Surrogate-model predictions

P6/mmm TaB2(10-11) covered by Pm-3m FeNi3(111) was studied in ML-predicted r2SCAN+rVV10, where its W_sep equals 4.3 J m⁻².
Within ML-predicted r2SCAN+rVV10, P63/mmc GaSe(0001) covered by P213 RhSi(111) (remark: this method failed a lab check: work of separation) is found to have a W_sep of 1.3 J m⁻².
Within ML-predicted r2SCAN+rVV10, P21/c Ba3As14(010) covered by Fm-3m Pt(110) (remark: this method failed a lab check: work of separation) is found to have a W_sep of 2.6 J m⁻².
R-3c AlF3(11-20) on Fm-3m CaS(100) was studied in ML-predicted r2SCAN+rVV10, where its W_sep equals 0.7 J m⁻².
Within ML-predicted r2SCAN+rVV10, P63/mmc Zr3Al3C5(0001) covered by Fm-3m InTe(100) is found to have a W_sep of 1.6 J m⁻².
Within ML-predicted r2SCAN+rVV10, Cmcm KCuO2(010) covered by I41/a SrMoO4(001) is found to have a W_sep of 0.2 J m⁻².
P63/mmc NiAs(10-10) covered by Fd-3m HfMo2(110) was studied in ML-predicted r2SCAN+rVV10, where its W_sep equals 3.7 J m⁻².
Within ML-predicted r2SCAN+rVV10, Imm2 Cu2GeTe3(121) on Pnma ZrGe(010) is found to have a W_sep of 1.5 J m⁻².
Within ML-predicted r2SCAN+rVV10, CuPd(110) on top of MoN(10−10) (remark: this method has passed no lab check, and failed one on pairs that react) is found to have a W_sep of 2.5 J m⁻².
Sc(0001) on top of MoC(10−10) was studied in ML-predicted r2SCAN+rVV10 (remark: this method has passed no lab check, and failed one on pairs that react), where its W_sep equals 5.3 J m⁻².
Within ML-predicted r2SCAN+rVV10, F-43m SiC(111)A covered by P-31m PbSb2O6(11-20) is found to have a W_sep of 3.9 J m⁻².
Fm-3m BaSe(100) on I-42d CuBS2(110) was studied in ML-predicted r2SCAN+rVV10, where its W_sep equals 0.5 J m⁻².
Within ML-predicted r2SCAN+rVV10, P-3m1 BaMg2Bi2(0001) on R-3m B6O(0001) is found to have a W_sep of 1.6 J m⁻².
Cmcm CaPtO3(001) covered by P63/mmc Sc2O2S(0001) was studied in ML-predicted r2SCAN+rVV10, where its W_sep equals 1.1 J m⁻².
Pm-3m BaZrO3(100) covered by Im-3m Ta(110) was studied in ML-predicted r2SCAN+rVV10 (remark: this method failed a lab check: work of separation), where its W_sep equals 1.9 J m⁻².
Within ML-predicted r2SCAN+rVV10, P63/mmc Sr(0001) on P312 SrGeTeO6(11-22) (remark: this method failed a lab check: work of separation) is found to have a W_sep of 2.5 J m⁻².
Within ML-predicted r2SCAN+rVV10, F-43m NiMnSb(110) covered by P-421c Pd4Se(100) is found to have a W_sep of 3.2 J m⁻².
Within ML-predicted r2SCAN+rVV10, Hf(0001) on top of BaO-ended BaTiO3(001) (remark: this method failed a lab check: a work of adhesion's change between two substrates) is found to have a W_sep of 1.4 J m⁻².
Within ML-predicted r2SCAN+rVV10, Pnma BeAl2O4(100) on Pmc21 AlInN2(010) [wurtzite (10-10)] is found to have a W_sep of 2.8 J m⁻².
Within ML-predicted r2SCAN+rVV10, Pm-3m Ti3AlC(100) on I4/mcm Mo2B(211) is found to have a W_sep of 4.5 J m⁻².
Cmcm Y3Ge4(001) covered by P21/c MoO2(10-1) was studied in ML-predicted r2SCAN+rVV10, where its W_sep equals 1.7 J m⁻².
Within ML-predicted r2SCAN+rVV10, F-43m GaSb(110) covered by Im-3m V(110) (remark: this method failed a lab check: work of separation) is found to have a W_sep of 2.8 J m⁻².
R-3 BaSnF6(01-12) covered by Fm-3m Rh(100) was studied in ML-predicted r2SCAN+rVV10 (remark: this method failed a lab check: work of separation), where its W_sep equals 0.6 J m⁻².
Within ML-predicted r2SCAN+rVV10, P42/mnm GeO2(110) covered by Pm-3m TiRu(110) (remark: this method failed a lab check: work of separation) is found to have a W_sep of 2.8 J m⁻².
I41/a BaWO4(101) covered by P2/c LuTaO4(010) was studied in ML-predicted r2SCAN+rVV10, where its W_sep equals 0.6 J m⁻².
Pm-3m ErMg(100) covered by P63/mmc Er(10-10) was studied in ML-predicted r2SCAN+rVV10, where its W_sep equals 2.2 J m⁻².
P63/mmc Nb2GaC(0001) covered by Fd-3m TiW(100) [bcc (100)] was studied in ML-predicted r2SCAN+rVV10, where its W_sep equals 4.3 J m⁻².
Fm-3m ThN(100) on P6/mmm BaAg5(11-21) was studied in ML-predicted r2SCAN+rVV10, where its W_sep equals 1.5 J m⁻².
Within ML-predicted r2SCAN+rVV10, Pm-3m TiRu(100) covered by Fm-3m ScS(100) is found to have a W_sep of 2.7 J m⁻².
Within ML-predicted r2SCAN+rVV10, Cu(111) on top of BaF2(111) (remark: this method failed a lab check: a work of adhesion's change between two substrates) is found to have a W_sep of 0.5 J m⁻².
I-42d ZnCN2(110) covered by I-42d AgGaS2(101) was studied in ML-predicted r2SCAN+rVV10, where its W_sep equals 1.1 J m⁻².
Ibam Ti6Ge5(010) on P63/mmc Tl(0001) was studied in ML-predicted r2SCAN+rVV10, where its W_sep equals 1.4 J m⁻².